These calculated values have been blurred a little, so none is exact.

Note that the approximate DFT (r2SCAN) E_form(vacancy) for V_{W}-mediated Ti_{W} diffusion in W (tungsten) (Im3̄m, bcc) is 3.36 eV.
Result for a substitutional gallium impurity at the Si₀.₅Ge₀.₅/amorphous Ti₀.₃₃(Si,Ge)0.67 junction (sample 2, atomic plane 1, germanium site 3, adjacent to 1 titanium, 2 germanium and 1 silicon atoms), approximate r2SCAN (Ansatz, on VASP's structure) level, electron barrier height shift: about 0.2 eV.
Using approximate DFT (r2SCAN), we find that the segregation energy from bulk In₀.₅Ga₀.₅As for Ge in place of Al, Ga or In at the interface of In0.5Al0.5As on In0.5Ga0.5As(001) (1.44×10¹⁴ per cm²) is about 0.04 eV.
We consider V_{Cu}-mediated Ti_{Cu} diffusion in Cu (copper) (Fm3̄m, fcc), for which the approximate DFT (r2SCAN) solute-vacancy binding energy (positive = attractive) is -0.05 eV.
In the approximate DFT (r2SCAN) description of a F-for-N substitution next to an interstitial H atom in α-gallium nitride, the association energy (F_{N}²⁺ + Hᵢ⁺ → (F_{N}-Hᵢ)³⁺, isolated defects minus complex) is about -0.64 eV.
In the approximate hybrid DFT (HSE06) description of Pd migration by the interstitial mechanism in Sc2O3 (Ia-3, bixbyite, charge +2, unpaired electrons: 2) (remark: If the spin changes on the way, to 0 unpaired electrons, the barrier in r2SCAN could be as low as 1.37 eV; If the spin changes on the way, to 0 unpaired electrons, the barrier in HSE06 could be as low as 1.28 eV), the barrier to long-range migration in three dimensions is 2.5 eV.
For Sr on Hf's site next to W on Hf's site in HfZrO4 (Pc, an ordered alloy) (remark: some electrons of Sr_Hf–W_Hf(-5) may be the host's own; Sr_Hf–W_Hf(-5) may not be converged; some electrons of W_Hf(-3) may be the host's own), we find the approximate DFT (r2SCAN) association energy (Sr_{Hf}²⁻ + W_{Hf}³⁻ → (Sr_{Hf}-W_{Hf})⁵⁻, isolated defects minus complex) to be -0.4 eV.
The band offset CBM(BaMoO₄) − CBM(KI) that approximate r2SCAN+rVV10 with HSE06 band edges assigns to the BaMoO₄ (001) (I4₁/a)/KI (100) (Fm3̄m) heterointerface is about -1.46 eV.
For crystalline Hf on amorphous HfO2 (remark: a learned potential made the glass), the work of adhesion Wad for rigid separation expected from approximate DFT (r2SCAN) is 4.16 J/m^2.
What does approximate DFT (r2SCAN) give for the highest saddle-point energy for solute jumps of V_{Sc}-mediated Y_{Sc} diffusion in Sc₂O₃ (scandium oxide) (Ia3̄, bixbyite, 3- charge state)? about 3.23 eV.
The approximate HSE06+SOC number for the band offset CBM(Hg₀.₂₅Cd₀.₇₅S₀.₈₇₅Te₀.₁₂₅) − CBM(MgSe) of the MgSe/Hg₀.₂₅Cd₀.₇₅S₀.₈₇₅Te₀.₁₂₅ interface, pseudomorphic on InP(001) is about -1.3 eV.
What does approximate DFT (r2SCAN) give for the E_form(vacancy) of V_{Rh}-mediated Ti_{Rh} diffusion in Rh (rhodium) (Fm3̄m, fcc)? about 1.84 eV.
